formula; space group; case; theory; result
AsCoFe; #189; (20-21) slab; ML-DFT-r2SCAN; surface energy σ 1.20 J/m²
CaIr2O6; #62; (010) slab; ML-DFT-r2SCAN; surface energy σ 1.26 J/m²
cubic BaZrO3 (100)/tetragonal CuInSe2 (110) heterojunction; -; -; ML-r2SCAN+rVV10 with HSE06 band edges; valence band step from the substrate to the film -2.09 eV
ZrAgBiF6; P1; -; ML-DFT-HSE06; estimated band gap Eg 3.06 eV